Predictions of a model fitted to DFT for known or invented materials (not simulated directly):

According to ML-r²SCAN+rVV10, PRhS4 (P-1, No. 2) (remark: without LO-TO splitting) has a maximum zone-center phonon frequency (no LO-TO splitting) of 614 1/cm.
At the ML-r²SCAN+rVV10 level, a TiAl(101) coating on YSi(111) (CrB structure) (remark: this method failed a lab check) shows a work of separation of 2.50 J m⁻².
According to ML-hybrid DFT (HSE06), the (20-1) surface of Ag2TiS3 (C2/m) (from the bulk band edges) has an ionization potential (IP) of 6.09 eV.
At the ML-DFT (r2SCAN) level, neutral V_S in ordered ReSe1.5S0.5 (P-1, No. 2) (S-rich limit) shows an energy of formation of 3.18 eV.
At the ML-r²SCAN+rVV10 level, amorphous Si0.94Bi0.04Ba0.02Ox (remark: a learned potential made the glass) shows a Young's modulus of elasticity of 63 GPa.
According to ML-DFT (r2SCAN), the (112) surface of Th2Au (I4/mcm) has a work function Φ of 3.27 eV.
At the ML-DFT (r2SCAN) level, the sodium barium niobium oxide NaBaNbO4 (P4/nmm, No. 129) shows a shear modulus G of 47.3 GPa.
According to ML-r²SCAN+rVV10, amorphous phosphorus aluminum hafnium oxynitride (P0.65Al0.23Hf0.12O0.8N0.94) (remark: a learned potential made the glass) has a material density of 3.80 g/cm³.
At the ML-DFT (r2SCAN) level, SrMgZn4 (F-43m) shows a plasma frequency ωp of 5.80 eV.
According to ML-DFT (r2SCAN), CuScHf2N4 (P-3m1) has a hole eff. mass of 0.83 m_0.
At the ML-DFT (r2SCAN) level, Au5Ga4Cu intermetallic (P4/mmm, No. 123) shows a ΔHf of -0.07 eV per atom.
At the ML-r²SCAN+D3 level, amorphous Te0.41Se0.37As0.14Si0.08 (remark: a learned potential made the glass) shows a predicted electronic gap not counting tail states of 1.26 eV.
According to ML-hybrid DFT (HSE06), the (10-10) surface of Cu2GaAlO4 (P-3m1) (from the bulk band edges) has an ionization potential (IP) of 5.93 eV.
At the ML-DFT (r2SCAN) level, Rh6SiW (P63/mmc, No. 194) shows a bulk resistivity at room temperature of 26.4 μΩ cm.
At the ML-DFT (r2SCAN) level, Lu on InAlAs2(001) shows an interfacial energy of -2.56 J m⁻².
At the ML-r²SCAN with HSE06 band edges level, Li_Cd in cadmium arsenate (P21/c, No. 14) (in the growth environment that most promotes this defect) (remark: further charges may be stable) shows an energy of defect formation with the Fermi level at the gap centre of 1.38 eV.